Surrogate-model predictions

Task: estimate the ML-predicted r2SCAN+rVV10 result for I-42d CuBS2(101) on Fm-3m RbCl(100).
Answer: work of separation 0.46 J/m²

Q: What does ML-predicted r2SCAN+rVV10 give for Pt(001) on K-ended KMgF3(001) (cubic perovskite structure) (remark: this method failed a lab check: a work of adhesion's change between two substrates)?
A: The work of separation is 0.43 J/m².

Q: What does ML-predicted r2SCAN+rVV10 give for P63/mcm Y5Si3(0001) on R-3c Al2O3(0001) (remark: this method failed a lab check: work of separation)?
A: The work of separation is 2.7 J/m².

Task: estimate the ML-predicted r2SCAN+rVV10 result for Fm-3m Co2FeSi(110) on F-43m GaN(110) (remark: this method failed a lab check: work of separation).
Answer: work of separation 2.44 J/m²